Surrogate-model predictions

compound & theory & interfacial work of separation [J/m2] \\
\hline
face-centered cubic Pb(111)/cubic TiN(100) junction & ML-estimated r2SCAN+rVV10 & 0.8 \\